Surrogate-model predictions for materials that may not exist (not calculations).

| Formula | Space group | Method | Room-temperature resistivity [micro-ohm cm] |
|---|---|---|---|
| GdCaGa | P-62m | ML-DFT-r2SCAN | 102 |
| CaPdAs | P-6m2 | ML-DFT-r2SCAN | 22.3 |